Every entry in this file is a machine-learned estimate of what the listed functional would return, not a calculated or measured result. Some random noise has been added.

Question: For an extra Mo atom between lattice sites at the interface of Si(111) with an overlayer of Zr (remark: an idealized interface), what is the solute segregation energy (energy with the dopant at its preferred interface site less that with it in the semiconductor) in ML-predicted r2SCAN? Answer: about -3.0 eV.
As for the B_i defect as a nearest neighbour of Ta on the Ge sublattice in germanium, the defect-pair binding energy (all species neutral, positive for attraction) with ML-predicted HSE06 comes out at 1.97 eV.
For a complex of substitutional Na on the Ca site and Ta at an interstitial site at nearest-neighbour separation in fluorite CaF2, ML-predicted HSE06 gives the pair stabilization energy (energy saved by combining two neutral defects into a neutral complex) as about 8.4 eV.
With ML-predicted HSE06, the binding energy for the 1NN complex of vanadium on a host lattice site with a single H atom replacing Ge in Ge (Fd-3m) (remark: all defects neutral) is 1.9 eV.
The binding energy (drop in energy from two distant neutral defects to one neutral pair) for germanium with one vanadium atom in place of a host Ge atom sitting right next to a single Fe atom replacing Ge, according to ML-predicted HSE06, is 2.1 eV.
For the Rh(111)/rutile-type MgF2(101) junction incorporating H at 2/3 monolayer coverage (remark: not checked against measurements), the ML-predicted r2SCAN work of separation is 0.11 J/m².
For Au(001) bonded to IrO2(100) (rutile structure) with 10.6 O atoms per square nanometre in between (remark: this method has passed no lab check, and failed one on pairs that react), the relaxed separation work (lower of the values for leaving the impurity on the film or on the substrate) at the ML-predicted r2SCAN+rVV10 level of theory is 1.89 J/m2.
The predicted segregation energy (minimum dopant energy over interface sites minus its energy within the semiconductor) for an interstitial Ag atom at the interface that SiGe(110) forms with YSi (remark: an idealized interface), using ML-predicted r2SCAN, is -1.8 eV.
This section concerns SiGe, ordered as zinc blende (the real alloy is random) containing an interstitial Zr atom and Sc substituting for Si as nearest neighbours, whose neutral-pair binding energy (positive when the pair is more stable than its separate neutral parts) in ML-predicted HSE06 is about 2.1 eV.
The pairing energy (isolated neutral defects minus neutral pair, positive if bound) that ML-predicted HSE06 assigns to a pair of adjacent defects in C comprising Sc at an interstitial site and the Fe_C substitutional defect is about 4.18 eV.
ML-predicted r2SCAN+rVV10 | Mo(110) bonded to SrO-ended SrTiO3(001) (cubic perovskite structure) with a sheet density of 4.9e14 O atoms per cm² in between (remark: this method failed a lab check: a work of adhesion's change between two substrates) | relaxed work of separation (cost per unit area of detaching the film, with the impurity on the more favourable face) | 1.2 J/m2
When C occupying one Ge site in the interfacial region of Gd3Si5/Ge(001) (remark: an idealized interface) is treated with ML-predicted r2SCAN, the dopant segregation energy (best interface site relative to the semiconductor interior, negative if the interface is preferred) is about -2.6 eV.
For germanium containing one Pd atom in an interstitial position attached to a dopant-vacancy complex of composition SbV (remark: all defects neutral), the incremental interstitial binding energy expected from ML-predicted HSE06 is about 3.0 eV.
In this work, the neutral-interstitial binding energy for a single vanadium interstitial attached to a monovacancy with two As substituted in its first shell in Ge at the ML-predicted HSE06 level is 3.1 eV.
